# Output of a DFT surrogate (not calculations)

crystal	method	interface energy [J/m²]
CdTe (001) contacted by Pt₂Si	ML-r2SCAN	0.96
SiGe (001) contacted by YH₂	ML-r2SCAN	0.16
InAs (110) contacted by PtSn	ML-r2SCAN	0.71
GaAs (001) contacted by TiPt₈	ML-r2SCAN	0.20
GaP (110) contacted by RuSb	ML-r2SCAN	0.68
β-Ga₂O₃ (2̄01) contacted by Er	ML-r2SCAN	-7.02
InGaAs₂ (110) contacted by YSi	ML-r2SCAN	-0.47
InGaP₂ (001) contacted by LaRu₂	ML-r2SCAN	-1.86
3C-SiC (001) contacted by V	ML-r2SCAN	1.16
TiNi2Ga on In2AsP(110)	ML-r2SCAN	0.57
c-BN (001) contacted by Sc	ML-r2SCAN	0.18
NbGa3 on GaN(000-1)	ML-r2SCAN	1.16
GaSb (110) contacted by V₃Si	ML-r2SCAN	1.15
c-BN (001) contacted by Ni₂In	ML-r2SCAN	4.21
SiGe (110) contacted by Hf₃Si₂	ML-r2SCAN	1.05
Yb3Ge5 on In2AsP(001)	ML-r2SCAN	0.18